Surrogate-model predictions

| Compound | Space group | Case | Theory | Remark | Result |
|---|---|---|---|---|---|
| 3C-SiC | F-43m | Ge_Si-Sn_Si complex | ML-predicted HSE06 | - | binding energy (Fermi level at mid-gap) -0.1 eV |
| monoclinic HfO2 | - | nearest-neighbour configuration of Ag at a site normally held by Hf and substitutional N on the O site | estimated HSE06 | shallow levels aren't counted | transition level below conduction band (-1/-2) 3.15 eV |